Approximate values: calculated results with some random noise added.

The short answer is that the approximate r2SCAN+rVV10 with HSE06 band edges VBM of the bottom layer relative to the top layer for HfS₂/Bi₂Te₂Se bilayer (remark: this method failed a lab check: barrier for holes) is about 0.9 eV.
System: SnS/PdSe₂ bilayer (remark: this method failed a lab check: barrier for holes); functional: approximate r2SCAN+rVV10 with HSE06 band edges; VBM of the bottom layer relative to the top layer: about -0.08 eV.
For BiITe/SnSe₂ bilayer (remark: this method failed a lab check: barrier for holes), the approximate r2SCAN+rVV10 with HSE06 band edges VBM of the bottom layer relative to the top layer is about -0.22 eV.
In approximate r2SCAN+rVV10 with HSE06 band edges, the VBM of the bottom layer relative to the top layer associated with BiI₃/GeSe bilayer (remark: this method failed a lab check: barrier for holes) is 1.53 eV.
With approximate r2SCAN+rVV10 with HSE06 band edges, the VBM of the bottom layer relative to the top layer for SnSe2 on BiTeI (remark: this method failed a lab check: barrier for holes) is about 0.7 eV.
Property: VBM of the bottom layer relative to the top layer; system: WTe2 on Mo0.75W0.25Te2 (remark: this method failed a lab check: barrier for holes); approximate r2SCAN+rVV10 with HSE06 band edges value: about -0.36 eV.
The approximate r2SCAN+rVV10 with HSE06 band edges data give the VBM of the bottom layer relative to the top layer for PtSe₂/ZnPS₃ bilayer (remark: this method failed a lab check: barrier for holes) as -1.16 eV.
The approximate r2SCAN+rVV10 with HSE06 band edges number for the VBM of the bottom layer relative to the top layer of ZrSeS/Bi₂Te₃ bilayer (remark: this method failed a lab check: barrier for holes) is 0.1 eV.
With exchange and correlation described by approximate r2SCAN+rVV10 with HSE06 band edges, the VBM of the bottom layer relative to the top layer for PtTeSe/Cu₂WS₄ bilayer (remark: this method failed a lab check: barrier for holes) is about -0.3 eV.
With approximate r2SCAN+rVV10 with HSE06 band edges, the VBM of the bottom layer relative to the top layer for InSe/CdI₂ bilayer (remark: this method failed a lab check: barrier for holes) is -0.6 eV.
Evaluating the VBM of the bottom layer relative to the top layer for GeSe on SnS2 (remark: unreliable, as it has next to no gap; this method failed a lab check: barrier for holes) with approximate r2SCAN+rVV10 with HSE06 band edges gives -2.29 eV.
Within approximate r2SCAN+rVV10 with HSE06 band edges, the VBM of the bottom layer relative to the top layer for MoSi₂N₄/Bi₂Te₂Se bilayer (remark: this method failed a lab check: barrier for holes) comes to 0.83 eV.
The VBM of the bottom layer relative to the top layer obtained with approximate r2SCAN+rVV10 with HSE06 band edges for PtSeTe/WSi₂N₄ bilayer (remark: this method failed a lab check: barrier for holes) is -1.0 eV.
The VBM of the bottom layer relative to the top layer for HfSSe on arsenene (remark: this method failed a lab check: barrier for holes), according to approximate r2SCAN+rVV10 with HSE06 band edges, is about 0.75 eV.
At the approximate r2SCAN+rVV10 with HSE06 band edges level, the VBM of the bottom layer relative to the top layer for HfSe2 on BiTeI (remark: this method failed a lab check: barrier for holes) is -0.3 eV.
For ZrS2 on ZrSSe (remark: this method failed a lab check: barrier for holes), the approximate r2SCAN+rVV10 with HSE06 band edges VBM of the bottom layer relative to the top layer is about 0.44 eV.
